Estimated by a model fitted to DFT

YSi2(103) (I41/amd) on top of Ti2O(10-10) (P-3m1) by ML-estimated r2SCAN+rVV10 -> work of separation 3.44 J/m²
Rb2CaH4(001) (I4/mmm) on top of InGaSb2(100) (P-4m2) [zincblende (110)] by ML-estimated r2SCAN+rVV10 -> work of separation 0.25 J/m²
HfTe2(0001) (P-3m1) on top of NbSe3(10-1) (P21/m) by ML-estimated r2SCAN+rVV10 -> work of separation 0.26 J/m²
TaC(100) (Fm-3m) on top of MgBe2N2(10-11) (P-3m1) by ML-estimated r2SCAN+rVV10 (remark: this method failed a lab check: work of separation) -> work of separation 0.72 J/m²
Cmcm NbB(010) on I41/amd ScVO4(101) by ML-estimated r2SCAN+rVV10 (remark: this method failed a lab check: work of separation) -> work of separation 2.34 J/m²
ThNi2(10-11) (P6/mmm) on top of Ru4Si3(001) (Pnma) by ML-estimated r2SCAN+rVV10 -> work of separation 4.06 J/m²
FeP2(101) (Pnnm) on top of MgIn2S4(100) (Fd-3m) by ML-estimated r2SCAN+rVV10 -> work of separation 0.88 J/m²
P6/mmm LaZn5(10-10) on P63mc GaN(10-10) by ML-estimated r2SCAN+rVV10 (remark: this method failed a lab check: work of separation) -> work of separation 2.57 J/m²
Mo2N(001) (I41/amd) on top of NbSe2(0001) (P63/mmc) by ML-estimated r2SCAN+rVV10 -> work of separation 1.98 J/m²
Ni(110) (Fm-3m) on top of V3Si(100) (Pm-3n) by ML-estimated r2SCAN+rVV10 -> work of separation 4.98 J/m²
C2/c Bi2Ti4O11(100) on Fm-3m LiBr(100) by ML-estimated r2SCAN+rVV10 -> work of separation 0.26 J/m²
Ga(010) on a CdF2(111) substrate by ML-estimated r2SCAN+rVV10 (remark: this method failed a lab check: a work of adhesion's change between two substrates) -> work of separation 0.99 J/m²
I4/mmm WSi2(001) on P42/n Nb3Si(100) by ML-estimated r2SCAN+rVV10 -> work of separation 4.16 J/m²
Cr2AlC(0001) (P63/mmc) on top of B(10-11) (R-3m) by ML-estimated r2SCAN+rVV10 (remark: this method failed a lab check: work of separation) -> work of separation 4.94 J/m²
Si2CN4(100) (Aea2) on top of Bi12SiO20(100) (I23) by ML-estimated r2SCAN+rVV10 -> work of separation 1.37 J/m²
Ba3P4(010) (Fdd2) on top of RuAl2(001) (Fddd) by ML-estimated r2SCAN+rVV10 -> work of separation 1.24 J/m²
Pnma YScO3(001) on P63/m Si3N4(10-10) by ML-estimated r2SCAN+rVV10 -> work of separation 2.51 J/m²
Pnnm Pd2B(010) on Fm-3m NdS(100) by ML-estimated r2SCAN+rVV10 -> work of separation 1.74 J/m²
V(100) (Im-3m) on top of V3Si(100) (Pm-3n) by ML-estimated r2SCAN+rVV10 -> work of separation 4.62 J/m²
I-42m Cu2HgSiTe4(001) on Fm-3m CaTe(100) by ML-estimated r2SCAN+rVV10 -> work of separation 0.61 J/m²
AlTi4N3(0001) (P63/mmc) on top of HfO2(111) (Fm-3m) by ML-estimated r2SCAN+rVV10 (remark: this method failed a lab check: work of separation) -> work of separation 2.25 J/m²
SrRuO3(100) (Pnma) on top of P(010) (Cmce) by ML-estimated r2SCAN+rVV10 (remark: this method failed a lab check: work of separation) -> work of separation 0.84 J/m²
Cu(111) (Fm-3m) on top of MoSi2(110) (I4/mmm) by ML-estimated r2SCAN+rVV10 -> work of separation 3.61 J/m²
KNbO3(010) (Amm2) on top of Cu2S(101) (P43212) by ML-estimated r2SCAN+rVV10 -> work of separation 0.59 J/m²